ML-r²SCAN predicts that the Au(Mn) alloy at 650 K has an intergranular segregation free energy of -0.05 eV.
ML-r²SCAN predicts that the Ta(W) alloy at 850 K has an intergranular segregation free energy of -0.12 eV.
ML-r²SCAN predicts that Ti in Pd at 400 K has an intergranular segregation free energy of -0.04 eV.
ML-r²SCAN gives the W(V) alloy at 650 K an intergranular segregation free energy of -0.17 eV.
ML-r²SCAN predicts that the Mo(Mn) alloy at 400 K has an intergranular segregation free energy of -0.44 eV.
ML-r²SCAN gives Br in Ag at 800 K an intergranular segregation free energy of -0.50 eV.
ML-r²SCAN predicts that the Cu(Re) alloy at 500 K has an intergranular segregation free energy of -0.26 eV.
ML-r²SCAN predicts that Co in hcp Co at 450 K has an intergranular segregation free energy of -0.10 eV.
ML-r²SCAN gives the Ru(P) alloy at 550 K an intergranular segregation free energy of -1.42 eV.
ML-r²SCAN predicts that the Au(Ti) alloy at 850 K has an intergranular segregation free energy of -0.12 eV.
ML-r²SCAN gives the Ti(Co) alloy at 900 K an intergranular segregation free energy of -0.65 eV.
ML-r²SCAN predicts that Ba in Al at 700 K has an intergranular segregation free energy of -2.22 eV.
ML-r²SCAN predicts that the Al(Sc) alloy at 900 K has an intergranular segregation free energy of -0.36 eV.
ML-r²SCAN gives Zr in Mo at 500 K an intergranular segregation free energy of -0.64 eV.
ML-r²SCAN predicts that the Ta(Sn) alloy at 750 K has an intergranular segregation free energy of -0.43 eV.
ML-r²SCAN predicts that the W(I) alloy at 550 K has an intergranular segregation free energy of -2.37 eV.
ML-r²SCAN predicts that the Mo(Os) alloy at 800 K has an intergranular segregation free energy of -0.87 eV.
ML-r²SCAN gives the Cu(P) alloy at 550 K an intergranular segregation free energy of -0.87 eV.
ML-r²SCAN gives the Pt(Br) alloy at 550 K an intergranular segregation free energy of -1.01 eV.
ML-r²SCAN predicts that the Al(F) alloy at 750 K has an intergranular segregation free energy of -0.73 eV.
ML-r²SCAN predicts that the Ir(Cr) alloy at 900 K has an intergranular segregation free energy of -0.10 eV.
ML-r²SCAN gives the Ag(La) alloy at 700 K an intergranular segregation free energy of -0.91 eV.
ML-r²SCAN gives the Ru(C) alloy at 650 K an intergranular segregation free energy of -1.07 eV.
ML-r²SCAN gives the Ti(S) alloy at 900 K an intergranular segregation free energy of -0.47 eV.